A fitted model's guesses (not calculations)

Crystal, Symmetry, Case, Theory, Remark, Result
Ac3Pd3Zn8, Immm, (100) surface, ML-DFT-r2SCAN, -, WF 3.49 eV
orthorhombic CdCa9O10, "Cmmm, no. 65", -, ML-DFT-r2SCAN, -, m_h 1.80 m_e
ScNi2(111) on top of aluminum nitride (10-10), -, -, ML-r²SCAN+rVV10 with HSE06 band edges, this method failed a lab check, electron injection barrier 2.67 eV
amorphous Hf82Ta12Zr6 oxide, -, -, ML-r²SCAN with HSE06's shift, a learned potential made the glass; this method failed a lab check, estimated Tauc band gap 5.07 eV